Estimates, from a fitted model

For each compound: ML-estimated band gap [electron volts]; ML-estimated Debye temperature [K]; ML-estimated static dielectric constant
BiGaSe4Tl2 = 1.1 148 42.4
In8S1.48Te13.52 = 1.0 160 23.9
Ba2O10RbTa3 = 3.6 356 42.4
Al0.99In0.01As = 2.2 388 10.2
NaP2S6Y = 2.8 260 10.5
AsS3Y = 2.0 265 15.7
Cs2HScI6 (P-3m1) = 2.9 110 7.2
BaCeN2 = 1.6 297 33.4
TiH10N3.8O0.2F6 = 4.7 353 4.97
RbTbSeS = 3.3 242 10.7
Cs1.6Rb0.4TeS3 = 2.3 138 8.1
Na3NdO4 = 3.7 421 10.9
MgMnO6Pr2 = 2.3 475 20.5
Ho4Si3S12 = 3.0 291 11.4
Sr2Ni0.14Zn0.86TeO6 = 4.1 389 14.7
NaSmNiWO6 = 2.8 427 18.2
Rb2Tl2Zn3Sb2Se8 = 1.7 154 15.7
BrCl2CsCu (Pm-3m) = 1.9 151 7.8
Ba3Se7Zn = 1.9 195 11.3
BrClSn = 3.5 149 27.1
KInSnSe0.08S3.92 = 2.5 185 9.5
Hg4I3ClO11 = 3.3 173 13.6
Na2HfTe0.98W0.02O6 = 3.5 524 22.3
CMg2N4Sn (Pmn21) = 3.2 443 9.3